Machine-learning estimates, not calculations

4H-SiC [P63mc], vacancy of C next to interstitial K | surrogate HSE | pairing energy (V_{C}^{0} + K_{i}^{+} ⇌ (V_{C}–K_{i})^{+}, > 0 is attractive): 1.24 eV
bixbyite In2O3, F_{O}-N_{i} | ML-predicted HSE (remark: shallow levels aren't counted) | (2+/0) thermodynamic transition level above the valence band edge: 1.53 eV
monoclinic HfO2 [P21/c], Be on Hf's site next to interstitial F | ML-estimated HSE | pairing energy (neutral defects, > 0 is attractive): 0.81 eV
monoclinic ZrO2 [P21/c], F_{i}-Ni_{i} | surrogate HSE | pairing energy (neutral defects, > 0 is attractive): 2.49 eV
C [Fd-3m], Sn on C's site next to interstitial Li | ML-HSE | pairing energy (Sn_{C}^{0} + Li_{i}^{+} ⇌ (Sn_{C}–Li_{i})^{+}, > 0 is attractive): 0.67 eV
zincblende BN, Re_{B}-Sn_{B} | surrogate HSE (remark: shallow levels aren't counted) | (3+/2+) thermodynamic transition level above the valence band edge: 1.75 eV
zircon-type HfSiO4, iron at the hafnium position neighboring a vanadium interstitial | surrogate HSE (remark: shallow levels aren't counted) | (2-/3-) thermodynamic transition level above the valence band edge: 6.57 eV
diamond cubic Si [Fd-3m], Fe on Si's site next to Pd on Si's site | estimated HSE | pairing energy (Fe_{Si}^{0} + Pd_{Si}^{+} ⇌ (Fe_{Si}–Pd_{Si})^{+}, > 0 is attractive): 0.84 eV
ZnO, La_{Zn}-Zr_{Zn} | surrogate HSE | pairing energy (Fermi level at the valence band maximum, > 0 is attractive): -0.77 eV
wurtzite BeO, Lu_{Be}-Zn_{Be} | ML-predicted HSE | pairing energy (Lu_{Be}^{+} + Zn_{Be}^{+} ⇌ (Lu_{Be}–Zn_{Be})^{2+}, > 0 is attractive): -0.42 eV
ordered Hf0.5Zr0.5O2 [Pc], Ge_{Zr}-O_{i}, ordered alloy phase | ML-predicted HSE | pairing energy (Ge_{Zr}^{0} + O_{i}^{2-} ⇌ (Ge_{Zr}–O_{i})^{2-}, > 0 is attractive): 0.5 eV
CaF2 [Fm-3m], S on F's site next to S on F's site | surrogate HSE | pairing energy (neutral defects, > 0 is attractive): 2.43 eV
ZrSiO4 [I41/amd], Sn_{Zr}-F_{i} | ML-estimated HSE | pairing energy (Sn_{Zr}^{0} + F_{i}^{-} ⇌ (Sn_{Zr}–F_{i})^{-}, > 0 is attractive): 0.04 eV
InP, migration of the germanium interstitial, neutral | ML-HSE | migration barrier: 0.86 eV
AlN, Sn_{Al}-V_{Al} | surrogate HSE | pairing energy (Sn_{Al}^{+} + V_{Al}^{2-} ⇌ (Sn_{Al}–V_{Al})^{-}, > 0 is attractive): 1.41 eV
alpha-quartz GeO2 [P3121], C_{O}-V_{O} | estimated HSE | pairing energy (C_{O}^{2+} + V_{O}^{2+} ⇌ (C_{O}–V_{O})^{4+}, > 0 is attractive): -1.25 eV
ceria (CeO2) [Fm-3m], N on O's site next to interstitial Cr | ML-HSE (remark: shallow levels aren't counted) | (+/0) thermodynamic transition level above the valence band edge: 2.87 eV
quartz (SiO2) [P3221], Lu_{Si}-Li_{i} | ML-estimated HSE | pairing energy (Fermi level at the conduction band minimum, > 0 is attractive): 0.12 eV
ordered Si0.5Ge0.5 [F-43m], migration of the niobium interstitial, ordered zinc-blende, +1 charge state | surrogate r²SCAN | migration barrier: 1.78 eV
wurtzite GaN [P63mc], P on N's site next to Ta on Ga's site | ML-estimated HSE (remark: shallow levels aren't counted) | (+/0) thermodynamic transition level above the valence band edge: 2.83 eV
GaAs, Al_{Ga}-As_{Ga} | ML-predicted HSE | pairing energy (Al_{Ga}^{0} + As_{Ga}^{+} ⇌ (Al_{Ga}–As_{Ga})^{+}, > 0 is attractive): 0.03 eV
molybdenite (MoS2) [P63/mmc], Al_{Mo}-Ca_{Mo} | ML-HSE | pairing energy (neutral defects, > 0 is attractive): 1.12 eV
beta-Ga2O3 [C2/m], Li on Ga's site next to Nb on Ga's site | estimated HSE | pairing energy (Li_{Ga}^{-} + Nb_{Ga}^{2+} ⇌ (Li_{Ga}–Nb_{Ga})^{+}, > 0 is attractive): 1.38 eV
beta-Si3N4 [P63/m], C_{Si}-C_{Si} | ML-predicted HSE | pairing energy (Fermi level at the conduction band minimum, > 0 is attractive): -1.16 eV
hexagonal La2O3 [P-3m1], C_{La}-V_{O} | surrogate HSE | pairing energy (neutral defects, > 0 is attractive): 1.9 eV
α-Al2O3, C_{O}-Fe_{Al} | estimated HSE (remark: shallow levels aren't counted) | (5+/3+) thermodynamic transition level above the valence band edge: 1.23 eV
tungstenite (WS2) [P63/mmc], Br_{S}-H_{i} | ML-predicted HSE | pairing energy (Br_{S}^{+} + H_{i}^{-} ⇌ (Br_{S}–H_{i})^{0}, > 0 is attractive): 0.81 eV